Calculated results with some random noise added

We ran approximate HSE06 on C in place of one N atom paired with an Y_Al substitution in wurtzite AlN and found that its energy gain upon C_N(0) + Y_Al(0) → C_N–Y_Al(0) is 0.65 eV.